compound; space group; functional; remark; result
Ag(111) on B-ended MgB2(10−14) (aluminium diboride structure); -; ML-r²SCAN+rVV10; this method failed a lab check; interface separation energy 1.77 J m⁻²
rhombohedral AuOBr; R-3; ML-r2SCAN; -; hole mass 3.3 m0